At the ML-r2SCAN+U level, CrAg$_5$Br$_8$ in Cmmm, #65 shows a hole mass (along c) of 1.7 m_e.
At the ML-r2SCAN+U level, Ni$_2$BaF$_6$ in P$\bar{3}$1m, #162 shows a hole mass (along c) of 11 m_e.
At the ML-r2SCAN+rVV10 level, Ni2Hf3S6 in P31m shows a hole mass (along c) of 1.4 m_e.
According to ML-r2SCAN+rVV10, Ag$_2$RbBrCl$_2$ in P2$_1$/m, #11 has a hole mass (along c) of 2.9 m_e.
At the ML-r2SCAN+rVV10 level, HgZn$_3$LaSb$_2$Se$_8$ in P1, #1 shows a hole mass (along c) of 2.1 m_e.
According to ML-r2SCAN+rVV10, Rb$_2$SiGe$_2$PdS$_6$ in P4$_2$, #77 has a hole mass (along c) of 2.4 m_e.
According to ML-r2SCAN+rVV10, VSr$_3$S$_5$ in Pnma, #62 has a hole mass (along c) of 10 m_e.
At the ML-r2SCAN+rVV10 level, Tl$_3$RbBr$_4$ in Cmmm, #65 shows a hole mass (along c) of 0.4 m_e.
At the ML-r2SCAN+U level, Ti$_2$O$_6$As in P2$_1$2$_1$2$_1$, #19 shows a hole mass (along c) of 8 m_e.
According to ML-r2SCAN+rVV10, Ba$_2$P$_3$ in P2$_1$/c, #14 has a hole mass (along c) of 1.4 m_e.
At the ML-r2SCAN level, VAg$_3$O$_3$Se in R3c, #161 shows a hole mass (along c) of 1.4 m_e.
According to ML-r2SCAN, SrSi(PO4)2 in R-3m has a hole mass (along c) of 4 m_e.
According to ML-r2SCAN, NaPaTiO5 in C2/c has a hole mass (along c) of 1.3 m_e.
According to ML-r2SCAN, Ca3MgPtO6 in P-1 has a hole mass (along c) of 1.7 m_e.
At the ML-r2SCAN level, NpLaSrO$_6$ in P$\bar{3}$1c, #163 shows a hole mass (along c) of 2.9 m_e.
At the ML-r2SCAN+rVV10 level, Cu2PtC6Br2N8F4 in P-3m1 shows a hole mass (along c) of 8 m_e.
At the ML-r2SCAN+rVV10 level, Fe$_2$V$_3$TeHSe$_5$ in Cc, #9 shows a hole mass (along c) of 3 m_e.
According to ML-r2SCAN+rVV10, Rb2LiNbS4 in Fddd has a hole mass (along c) of 6 m_e.
According to ML-r2SCAN, Mo$_2$LiCs$_3$O$_8$ in C2/m, #12 has a hole mass (along c) of 11 m_e.
According to ML-r2SCAN, CsRb2BO3 in P-1 has a hole mass (along c) of 10 m_e.
At the ML-r2SCAN level, Rb$_3$K$_9$Cl$_8$F$_4$ in R3, #146 shows a hole mass (along c) of 17 m_e.
At the ML-r2SCAN level, Na$_2$HfP$_2$O$_8$ in P$\bar{3}$, #147 shows a hole mass (along c) of 8 m_e.
According to ML-r2SCAN, AlCa$_3$N$_3$ in Cmcm, #63 has a hole mass (along c) of 0.9 m_e.
According to ML-r2SCAN+rVV10, TlSi$_3$As$_3$ in P6$_3$/m, #176 has a hole mass (along c) of 0.23 m_e.